Machine-learning estimates, not calculations

With estimated r²SCAN+rVV10, we obtain for Mo2GaC(10-10) on nickel monoaluminide (110) an interface separation energy of 2.1 J/m2. With estimated r²SCAN+rVV10, we obtain for Cu(001) on Ti5Si3(10−10) (Mn5Si3 structure) (remark: this method has passed no lab check, and failed one on pairs that react) a work of interfacial separation per unit area of 3.8 J/m2.